Surrogate-model predictions

Formula & Space group & System & Method & Remark & Result \\
\hline
Ga2O3 & C2/m & Lu(Ga) diffusing via V(Ga) in charge state -3, β-phase & surrogate r2SCAN & - & migration barrier 2.24 eV \\
monoclinic HfO2 & P21/c & Ti replacing a Hf atom beside I in place of one O atom & ML-predicted HSE06 & shallow levels aren't counted & thermodynamic charge transition level (+5/+3) from the valence band 0.56 eV \\
monoclinic ZrO2 & P21/c & S on O's site next to interstitial Cr & ML-estimated HSE06 & - & energy gain upon S_O(+2) + Cr_i(+3) → S_O–Cr_i(+5) -0.66 eV \\
α-Al2O3 & - & complex of B substituting for Al and interstitial H at nearest-neighbour separation & surrogate HSE06 & - & energy gain upon B_Al(-2) + H_i(-1) → B_Al–H_i(-3) 0.85 eV \\
zinc-blende InP & F-43m & complex of an Y atom occupying an In site and Y in place of one In atom & ML-estimated HSE06 & - & neutral-state association energy -0.07 eV \\
4H-SiC & - & Al_Si-N_Si complex & ML-estimated HSE06 & shallow levels aren't counted & transition level above valence band (-1/-2) 2.96 eV \\
zinc-blende GaP & F-43m & nearest-neighbor pair of substitutional rhenium on the gallium sublattice and aluminum on the gallium site & ML-HSE06 & shallow levels aren't counted & ε(+2/+1) − E_V 0.38 eV \\
fluorite CaF2 & - & extra, interstitial Be atom beside substitutional O on the F sublattice & ML-HSE06 & - & binding energy (positive if they attract) (O_F(-1) + Be_i(0) → O_F–Be_i(-1)) 0.26 eV \\
wurtzite ZnO & - & Cu_i interstitial beside an Ag_Zn substitution & ML-predicted HSE06 & - & binding energy at E_F = the valence band's top 0.24 eV \\
beta-Si3N4 & P63/m & nearest-neighbor pair of a missing N atom and substitutional Hf on the Si sublattice & estimated HSE06 & shallow levels aren't counted & transition level below conduction band (+1/0) 3.45 eV \\
wurtzite GaN & P63mc & one Li atom in place of a host Ga atom and one Lu atom in place of a host Ga atom on neighbouring sites & surrogate HSE06 & - & binding energy (positive if they attract) (Li_Ga(-1) + Lu_Ga(0) → Li_Ga–Lu_Ga(-1)) 0.23 eV \\
HfZrO4 & Pc & complex of magnesium at a zirconium site and silicon in place of one hafnium atom, an ordered alloy & ML-predicted HSE06 & shallow levels aren't counted & thermodynamic 0/-2 level above the valence band 1.5 eV \\
HfSiO4 & I41/amd & single O vacancy adjacent to one Cu atom in place of a host Si atom & estimated HSE06 & shallow levels aren't counted & ε(+2/+1) referenced to the valence band edge 0.56 eV \\
quartz (silicon(IV) oxide) & P3$_2$21, #154 & pair made of a potassium-on-silicon substitution and an interstitial vanadium atom & surrogate HSE06 & shallow levels aren't counted & (2−/−) thermodynamic transition level above the valence band edge 4.25 eV \\
CuAu-I ordered InGaAs2 & - & nearest-neighbor pair of iodine on the arsenic site and bromine substituting for arsenic, an ordered alloy & surrogate HSE06 & shallow levels aren't counted & ε(+4/+2) − E_V 0.37 eV \\
h-BN & P63/mmc & complex of the B_N substitutional defect and a single Na atom replacing B at nearest-neighbour separation & estimated HSE06 & shallow levels aren't counted & charge transition level (+2/+1) below the conduction band minimum 4.38 eV \\